Predictions of a model fitted to DFT for real and hypothetical materials (not calculations)

crystal & symmetry & method & E$_f$ [eV atom⁻¹] \\
\hline
Ga$_8$Li$_9$Ba$_4$K$_3$Te$_{24}$ & C2/m, No. 12 & ML-r²SCAN+rVV10 & -1.0 \\